Within ML-r²SCAN, SrMg2TlIn2Cl2 (Cmmm) is found to have a predicted band gap of 0.00 eV. orthorhombic Hf3PdIr2Pt2Al (#38) was studied in ML-r²SCAN, where its predicted band gap equals 0.00 eV. Within ML-r2SCAN+rVV10, monoclinic C11H7B (#4) is found to have a predicted band gap of 2.49 eV. Within ML-r²SCAN, tetragonal SrOs2As2 (#139) is found to have a predicted band gap of 0.00 eV.